# Machine-learning estimates for materials that may not exist (not simulated directly)

When tetragonal LaDyCo₄B₂P₂ (No. 139) is calculated with ML-r²SCAN, quasi-harmonic to first order, the average linear CTE at 300 K (r2SCAN) is 8.7 ppm/°C.